# ML estimates (not calculations)

Task: estimate the ML-DFT (r2SCAN) result for Ba3(AlO3)2 (space group P4/nnc).
Answer: minimum lattice thermal conductivity 1.08 W/(m K)

Q: What does ML-r2SCAN+rVV10 and r2SCAN give for monoclinic AgAuBaPdS$_4$ (space group C2, No. 5)?
A: The maximum longitudinal piezoelectric coefficient e$_{33}$* is 0.25 C m⁻².

Task: estimate the ML-DFT (r2SCAN) result for rhombohedral Mg$_3$O$_6$Sc$_2$ (space group R$\bar{3}$c, No. 167).
Answer: electron mass parallel to the c-axis 2.24 m0

Task: estimate the ML-r2SCAN+rVV10 result for amorphous Si$_{16.7}$Ca$_{11.6}$Ta$_{5.4}$Hf$_{2.5}$O$_{63.7}$ (remark: a learned potential made the glass).
Answer: average bond length d$_{avg}$ 2.026 Å